Estimated by a model fitted to DFT

## SiGe, ordered as zinc blende (the real alloy is random), Pt on Si's site next to interstitial Cu
ML-HSE06 results
remark: shallow levels aren't counted
(0/-1) level measured from the valence band maximum: 0.71 eV

## sinoite (Si2N2O), Ba on Si's site next to N on O's site
surrogate HSE06 results
remark: shallow levels aren't counted
ε(+1/0) above the valence band maximum: 1.29 eV